Properties predicted by machine learning for materials that may not exist:

ML-r²SCAN run on (100) tetragonal Ag5 Au6 Pd3 Sb1 Sc4 surface (I4/mmm, No. 139) finished: electron work function = 4.3 eV
ML-r2SCAN with HSE06 band edges run on ZnInAlTiN4 (Pc), In on Ti's site (remark: further charges may be stable) finished: (1+/0) charge transition level above the VBM = 0.3 eV
ML-HSE06 with spin–orbit coupling run on interface of InGaAs (68.75% In) with AlAsP (50% P), strained to GaAs₀.₆₂₅P₀.₃₇₅ (001) (remark: this method failed a lab check) finished: valence-band edge of In₀.₆₈₇₅Ga₀.₃₁₂₅As above that of AlAs₀.₅P₀.₅ = 1.1 eV
ML-r²SCAN run on SrMg2FeH8 (P-3m1) finished: CBM effective mass = 0.8 m₀
ML-r2SCAN+U run on triclinic Hf1 O6 Sc1 V2 (P1, No. 1), 300 K finished: monoisotopic lattice thermal conductivity = 11 W/(m K)
ML-r2SCAN+rVV10 with HSE06 band edges run on HfSe₃ (001)/BaS₃ (100) finished: valence-band edge of HfSe₃ above that of BaS₃ = 0.2 eV
ML-HSE06 with spin–orbit coupling run on In0.25Ga0.75As0.4375P0.5625/Al0.625Ga0.375As0.5P0.5 on AlP(001) (remark: this method failed a lab check) finished: valence-band edge of In₀.₂₅Ga₀.₇₅As₀.₄₃₇₅P₀.₅₆₂₅ above that of Al₀.₆₂₅Ga₀.₃₇₅As₀.₅P₀.₅ = 0.4 eV
ML-r²SCAN run on tetragonal Ge1 O4 Ti1 (I4₁/a, No. 88), interchange of one Ge atom and one Ti atom, charge: 0 finished: E_f (close antisite pair) = 0.6 eV